Estimates for ideal, clean interfaces

Na2Se (111) with a HfTe2 (0001) overlayer by surrogate r2SCAN+rVV10 (remark: this method failed a lab check: work of separation) -> ideal work of separation 0.26 J m⁻²
Fm-3m Al(111) on I-42d MgSiAs2(001) by surrogate r2SCAN+rVV10 (remark: this method failed a lab check: work of separation) -> ideal work of separation 1.18 J m⁻²
ZnPtF6 (01-12) with a GdTaO4 (001) overlayer by surrogate r2SCAN+rVV10 -> ideal work of separation 1.11 J m⁻²
Pm-3m CoAl(110) on Im-3m Nb(110) by surrogate r2SCAN+rVV10 -> ideal work of separation 4.48 J m⁻²